Please note that all values here are machine-learned estimates of the indicated method's results, not actual calculations or measurements. Some random noise has been added.

Turning to the interface between Ag(111) and MoSi2(001) containing 0.92 ML of S (remark: this method has passed no lab check, and failed one on pairs that react), the surrogate r²SCAN+rVV10 relaxed work of adhesion amounts to 1.1 J/m².
For TiN(001) on Mo2C(111) with 0.50 ML of C where the two meet (remark: not checked against measurements), the surrogate DFT-r2SCAN relaxed film-substrate work of separation is 0.91 J/m².
The value we adopt for the surrogate DFT-r2SCAN separation energy per unit area (after relaxation, impurity kept on the side that minimizes the energy) of TiAl(101) deposited over 6.2 atoms/nm² of Cl on Ta2C(01-12) (remark: not checked against measurements) is 0.7 J/m².
Entry for CuAu(101) on Ni2Si(210) with an amount of P equivalent to 0.56 ML where the two meet (remark: not checked against measurements): surrogate DFT-r2SCAN work of separation (relaxed, with the impurity staying on whichever surface gives the lower energy) = about 1.13 J/m².
The predicted relaxed work of adhesion for the Cu(001)/CoSi(110) interface after the addition of Mn at 0.78 monolayer coverage (remark: not checked against measurements), using surrogate DFT-r2SCAN, is about 3.5 J/m².
